| compound | symmetry | method | G-modulus [GPa] |
|---|---|---|---|
| orthorhombic La2 Mg1 O5 Sr1 | Pna2$_{1}$ | ML-r2SCAN | 56 |
| HfWGa | Imma | ML-r2SCAN | 98 |
| hexagonal Ge1 Te1 Zr2 | P6$_{3}$/mmc | ML-r2SCAN | 61 |
| Ta2Si2Ni2Ir5Pd | I4mm | ML-PBEsol | 121 |
| cubic Ag1 Co5 Hf12 | I$\bar{4}$3m | ML-PBEsol | 42.8 |
| FrAlOF2 | Pbcm | ML-r2SCAN | 15.1 |
| monoclinic Cd2 La1 O6 Ta1 | C2/m | ML-r2SCAN | 49 |
| hexagonal C4 Cr14 Ga13 Ni1 | P6$_{3}$ | ML-r2SCAN | 86 |